Estimates, from a fitted model

# ML-estimated Debye temperature Θ_D [kelvins]; ML-estimated volume per atom [Å³]; ML-estimated thermal conductivity κ [W/(m K)]
Ni3.67Ge0.33: 425, 11.0, 45.7
Rb3LaSe: 96.8, 58, 3.97
HoRu0.2Fe0.8Si2: 417, 16.2, 3.08
R-3m LaB2Au: 328, 15.8, 16.4
Pmmn Hf0.98Ta0.02Au3: 209, 17.6, 28.1
CdSnN2: 363, 15.1, 29.4
La3Cu2S0.7C1.3N2.9: 337, 16.8, 2.22
I41md BaIrS4: 222, 23, 2.39